Predictions of a model fitted to DFT for real and hypothetical materials (not calculations)

1. SrSc2SiO6 (space group P-1): ML-HSE06 hybrid DFT electronic permittivity 3.2
2. rhombohedral GdCr₃(FeO₃)₄ (space group R32): ML-HSE06 hybrid DFT electronic permittivity 5.6
3. triclinic C₂₀H₂₆N₄O₆ (space group P-1): ML-r2SCAN meta-GGA electronic permittivity 2.8
4. orthorhombic Sr₃Ca₃Hf₆B₄O₂₄ (space group Pna2₁): ML-r2SCAN meta-GGA electronic permittivity by r2SCAN 3.7
5. monoclinic samarium orthoantimonate (SmSbO₄) (space group C2/m): ML-HSE06 hybrid DFT electronic permittivity 3.7
6. PbBrF (space group P212121): ML-r2SCAN meta-GGA electronic permittivity 4.4
7. trigonal Mg₂TeS (space group P3m1): ML-r2SCAN and r2SCAN+rVV10 electronic permittivity 4.5
8. monoclinic Rb₃Ac₂AuS₄ (space group P2₁/m): ML-r2SCAN+U and PBEsol+U electronic permittivity 5.0
9. MgV2O6 (space group P21): ML-HSE06 hybrid DFT electronic permittivity 4.7
10. monoclinic Y₄Hf₆Be₄N₆O₁₃ (space group C2/c): ML-r2SCAN meta-GGA electronic permittivity by r2SCAN 5.1
11. rhombohedral SrB₂TeO₆ (space group R-3): ML-r2SCAN meta-GGA electronic permittivity by r2SCAN 3.7
12. trigonal CdZn₂F₆ (space group P-31m): ML-r2SCAN meta-GGA electronic permittivity 2.4
13. RbNaSe2O7 (space group P-1): ML-B3LYP electronic permittivity 2.3
14. Rb2SiSe2S (space group C2/m): ML-r2SCAN meta-GGA electronic permittivity by r2SCAN 3.5
15. Li21Ti3Nb9Cr3O44 (space group P21): ML-r2SCAN+U and HSE06 electronic permittivity 4.2
16. triclinic C₇H₁₃N₃ (space group P-1): ML-r2SCAN meta-GGA electronic permittivity 2.5